- CsRbGeSe2S(1 1 0) (space group No. 12), from the bulk band edges: ML-r2SCAN+rVV10 ionisation energy 4.58 eV